Machine-learning estimates, not calculations

We ran ML-predicted r²SCAN+rVV10 on a Pm3̄m LaZn(111)/I4/mmm TiAl₃(001) junction and found that its work of separation is 2.47 J/m².
When an I4/mmm In(101)/P2₁ HfZrO₄(102̄) [ferroelectric hafnia (210)] junction is calculated with ML-predicted r²SCAN+rVV10 (remark: this method failed a lab check: work of separation), the work of separation is 0.82 J/m².
We ran ML-predicted r²SCAN+rVV10 on a Pm3̄m PdCu₃(100)/P6₃mc CdSe(112̄0) junction (remark: this method failed a lab check: work of separation) and found that its work of separation is 1.6 J/m².
When a Fd3̄m ZrW₂(111)/Fm3̄m SnTe(111) junction is calculated with ML-predicted r²SCAN+rVV10 (remark: this method failed a lab check: work of separation), the work of separation is 2.7 J/m².